Surrogate-model predictions

{"compound": "wurtzite aluminium nitride", "space_group": "P63mc", "system": "Ta_Al-v_N pair", "method": "ML-HSE", "remark": "shallow levels aren't counted", "transition level below conduction band (+1/0) [eV]": 1.9}